tetragonal Co$_{16}$YSr$_7$Si$_8$ in P4/mmm, No. 123, (111)-oriented surface / ML-r2SCAN+D4 / surface energy: 1.18 J/m^2